Crystal  Space group  Case  Method  Remark  E(0/-) - E_VBM [eV]
ZnGeAsP  No. 24  P vacancy  ML-DD-RSH-CAM  further charges may be stable  0.7
KLiCu2Te2  C2/m  K on Cu's site  ML-HSE06 hybrid DFT  further charges may be stable  1.6
CuSCN  R3m  interstitial H  ML-DD-RSH-CAM  further charges may be stable  2.0
CuYF5  No. 15  Y on the Cu site  ML-HSE06 hybrid DFT  further charges may be stable  4.8
ZnSb4Se7  No. 164  Sb vacancy  ML-HSE06 hybrid DFT  further charges may be stable  0.0
MgSiAsP  No. 9  C at the P position  ML-HSE06 hybrid DFT  further charges may be stable  0.2
Ba2TiO4  No. 14  vanadium at the Ti position  ML-HSE06 hybrid DFT  further charges may be stable  4.6
La2(CN2)3  C2/m  Zr on La's site  ML-HSE06 hybrid DFT  further charges may be stable  3.5
TbPO4  No. 141  N at the O position  ML-r2SCAN with HSE06 band edges  further charges may be stable; 4f levels left out  2.9
KBaYSn2O7  P21/c  N on O's site  ML-r2SCAN with HSE06 band edges  further charges may be stable  2.2
Rb2ZnH4  No. 62  Li at the Zn position  ML-HSE06 hybrid DFT  further charges may be stable  1.5
ScSiTe3  P-31m  Se on Te's site  ML-HSE06 hybrid DFT  further charges may be stable  1.5
BiCaVO5  No. 14  Ca on the Bi site  ML-r2SCAN with HSE06 band edges  further charges may be stable  1.1
RbSb2  C2/m  N on Sb's site  ML-HSE06 hybrid DFT  further charges may be stable  0.8
CaV2SiO8  No. 14  vanadium on the Si site  ML-HSE06 hybrid DFT  further charges may be stable  3.3
BaTeO4  No. 88  Cl at the O position  ML-r2SCAN with HSE06 band edges  further charges may be stable  2.9
MgS  F-43m  N on S's site  ML-HSE06 hybrid DFT  further charges may be stable  1.3
W7MoS16  P-6m2  W vacancy  ML-HSE06 hybrid DFT  further charges may be stable  0.5
KErO2  No. 166  K vacancy  ML-r2SCAN with HSE06 band edges  further charges may be stable; 4f levels left out  0.9
Ag2SiSe3  P21/c  C on Se's site  ML-r2SCAN with HSE06 band edges  further charges may be stable  0.5
KAsF6  No. 166  S at the F position  ML-HSE06 hybrid DFT  further charges may be stable  5.9
Ca2SnSe4  I4/mmm  Li on Ca's site  ML-r2SCAN with HSE06 band edges  further charges may be stable  0.2
ZrO3  No. 11  H at the O position  ML-HSE06 hybrid DFT  further charges may be stable  2.7
HfO2  P21/c  Nb on Hf's site  ML-r2SCAN with HSE06 band edges  further charges may be stable  4.3
SrLi2SiS4  No. 1  Sr vacancy  ML-r2SCAN with HSE06 band edges  further charges may be stable  0.9
KSc3O5  No. 62  N at the O position  ML-HSE06 hybrid DFT  further charges may be stable  1.9
La3GaSiS7  P63  Ca on La's site  ML-r2SCAN with HSE06 band edges  further charges may be stable  0.4
Ga2GeSe  No. 122  W at the Ga position  ML-HSE06 hybrid DFT  further charges may be stable  1.1
La9Gd4Al3Cr3S27  P21  Al vacancy  ML-r2SCAN with HSE06 band edges  further charges may be stable  0.5
CaTi2O5  No. 2  N at the O position  ML-r2SCAN with HSE06 band edges  further charges may be stable  1.8
Zn7P10  Fdd2  Si on P's site  ML-DD-RSH-CAM  further charges may be stable  0.5
Ga2SeS2  No. 9  O at the S position  ML-HSE06 hybrid DFT  further charges may be stable  2.7